ML estimates for possibly hypothetical materials (not simulated directly).

| crystal | space group | method | bulk elastic modulus [GPa] |
|---|---|---|---|
| HgGaSbTe | I212121 | ML-r2SCAN+rVV10 | 46.9 |
| monoclinic C12H12CoGe4O4 | No. 15 | ML-r2SCAN+rVV10 | 17.1 |
| orthorhombic Ho2Ge2Ni | No. 65 | ML-r²SCAN | 98 |
| La2MgAgN | P4/mmm | ML-r²SCAN | 72 |